Estimates, from a fitted model

compound | ML-estimated band gap [electronvolts]
RbSb(CrO4)2 | 1.9
Cs2SrTa2O7 | 3.8
Ni2Ag3SbO6 | 1.9
Na2Gd3YBe2O9 | 5.5
Li4.7Fe0.3TeO6 | 2.9
Ga2Se0.83Te2.17 | 1.3
YHO2 | 5.8
Na3NbTe2S2 | 2.0
Cs2PdBr0.4Cl5.6 | 1.9
Pd0.64Pt0.36Br2 | 1.5
Ba1.88Ta15S0.32O31.68 | 0.26
CuBS1.9O0.1 | 3.4
MoS1.01Se0.99 | 1.7
PCrS | 0.69
VSn3O4F3 | 2.2
Cu0.75Ag0.15Na0.05InTe2 | 1.0
In0.95Ga0.05As | 0.45
Ba2Ga2Se5 | 2.4
Mn1.97Cu0.03B2C10Br2O11 | 3.8
Ge3N1.2As2.8 | 1.1
CuIn0.98Zn0.02Te2 | 1.0
LiCa2Ta3O10 | 4.2
NbC0.05N0.95O | 2.1
SrCdSnS4 | 2.6
Rb2NaBiBr6 | 2.5
Mg3P0.08Sb1.92 | 0.8
Ba3NaH6NO4 | 3.9
Rb2Hg6S7 | 1.6
K2Hg0.9Eu0.1Cl4 | 3.3
PTe3 | 1.0
CuCeSe3 | 0.9
KLa2Br7 [Pnma] | 5.2